Wherever a method is named below, the value is a machine-learned estimate of what it would give, not a calculation or measurement. Some random noise has been added.

What does surrogate r2SCAN give for the relaxed adhesion energy (work per area to split the interface, minimized over which surface keeps the impurity) of the Al(001)/corundum-type Al2O3(0001) stack with Cr at 5.1 atoms per nm² between the layers (remark: not checked against measurements)? 1.1 J/m2.
In the case of the AuCu3/Si(001) interface with substitutional Al (remark: an idealized interface), the minimum segregation energy (interface minus semiconductor interior, at the most favourable site) from surrogate r2SCAN is -1.60 eV.
Based on surrogate HSE06, the binding energy (neutral pair relative to its separate neutral parts, positive if bound) for the nearest-neighbour pair of substitutional P on the Si site and substitutional Y on the Si site in SiGe, ordered as zinc blende (the real alloy is random) is estimated at 1.3 eV.
System: Sn(100) on rhombohedral MoB2-type MoB2(10-14) with a sheet density of 8.6e14 B atoms per cm² between them (remark: this method has passed no lab check, and failed one on pairs that react); functional: surrogate r2SCAN+rVV10; relaxed interfacial work of separation: 1.9 J/m².
For a system consisting of Li at an interstitial site at the plane of contact between Rh2Ge and Si(001) (remark: an idealized interface), the surrogate r2SCAN bulk-to-interface segregation energy is about -0.7 eV.
The surrogate HSE06 number for the binding energy of the Ca-on-Mo substitution immediately neighbouring an extra Ta atom on the monolayer in monolayer MoSe2 (remark: all defects neutral) is 0.7 eV.
Entry for Ga2O3(100) (β-gallia structure) coated with Ca(001), with O at 9.1 atoms per nm² at the boundary (remark: this method failed a lab check: a work of adhesion's change between two substrates): surrogate r2SCAN+rVV10 relaxed work of separation = 1.2 J/m2.
With surrogate HSE06, the pair binding energy (energy of the isolated neutral defects minus that of the neutral pair) for a single F atom replacing C next to a vacancy in diamond is 6.0 eV.
Surrogate HSE06 | GaP (F-43m) containing one Bi atom in place of a host Ga atom and a single C atom replacing Ga as nearest neighbours | binding energy (neutral pair relative to its separate neutral parts, positive if bound) | about 0.7 eV
Surrogate r2SCAN predicts the segregation energy (negative when the best interface site is more stable than a site inside the semiconductor) for a substitutional Ga atom at the junction of amorphous Al2Ti2O7 and Si(001) (remark: an idealized interface; a learned potential made the glass) to be 0.1 eV.
The surrogate r2SCAN value of the interfacial segregation energy (energy at the preferred interface site, taking the semiconductor interior as zero) for one B atom in place of a host Si atom at the boundary between Si(110) and a film of Ni2Ga3 (remark: an idealized interface) is -0.73 eV.
